Estimates for ideal, clean interfaces

compound	theory	remark	result
Fddd TiSi₂(111)/I4/mmm KrF₂(101) stack	surrogate r2SCAN+rVV10	this method failed a lab check: work of separation	work of separation (WoS) 3.69 J m⁻²
P6/mmm NbB2(10-11) on Pnma LaInO3(001)	surrogate r2SCAN+rVV10	this method failed a lab check: work of separation	work of separation (WoS) 2.06 J m⁻²
La(001)–VC(001) interface	surrogate r2SCAN+rVV10	this method has passed no lab check, and failed one on pairs that react	interfacial cleavage energy 2.34 J m⁻²
Fm-3m LaH2(110) on Pnma CaSnO3(100)	surrogate r2SCAN+rVV10	this method failed a lab check: work of separation	work of separation (WoS) 2.49 J m⁻²
Fd-3m YNi₂(100)/P6₃/mmc K₃Sb(0001) stack	surrogate r2SCAN+rVV10	this method failed a lab check: work of separation	work of separation (WoS) 0.9 J m⁻²
Fd-3m Bi2Ru2O7(111) on P63/mmc Co(0001)	surrogate r2SCAN+rVV10	-	work of separation (WoS) 2.44 J m⁻²
Pm-3m Ti3InN(100) on Cmcm NiB(010)	surrogate r2SCAN+rVV10	-	work of separation (WoS) 4.36 J m⁻²
P4₂/mnm TaO₂(100)/Pm-3m YPt₃(111) stack	surrogate r2SCAN+rVV10	-	work of separation (WoS) 2.27 J m⁻²
Fm-3m TiN(100) on P6/mmm YSi2(10-11)	surrogate r2SCAN+rVV10	-	work of separation (WoS) 1.05 J m⁻²
Fm-3m Cu(111)/F-43m YNiSb(110) stack	surrogate r2SCAN+rVV10	this method failed a lab check: work of separation	work of separation (WoS) 2.34 J m⁻²
Ce(001)–LaScO₃(010) interface	surrogate r2SCAN+rVV10	this method failed a lab check: a work of adhesion's change between two substrates	interfacial cleavage energy 2.23 J m⁻²
I4/m Ti₅Te₄(100)/F-43m ScPdSb(110) stack	surrogate r2SCAN+rVV10	this method failed a lab check: work of separation	work of separation (WoS) 1.12 J m⁻²
P4/mmm CuAu(110)/Fm-3m K₂SnCl₆(110) stack	surrogate r2SCAN+rVV10	this method failed a lab check: work of separation	work of separation (WoS) 0.38 J m⁻²
Cmcm KCuO₂(010)/Pm-3m RbAu(110) stack	surrogate r2SCAN+rVV10	-	work of separation (WoS) 0.41 J m⁻²
Amm2 KNbO₃(010)/Pnma LaScO₃(001) stack	surrogate r2SCAN+rVV10	-	work of separation (WoS) 2.68 J m⁻²
P6₃/mmc Ti₂InN(0001)/Fd-3m LaRh₂(111) stack	surrogate r2SCAN+rVV10	-	work of separation (WoS) 3.2 J m⁻²